Machine-learning estimates, not calculations

Fd-3m YIr2 (111)/Im-3m tungsten (110) junction
functional: ML-estimated r2SCAN+rVV10
work of separation: 4.4 J/m^2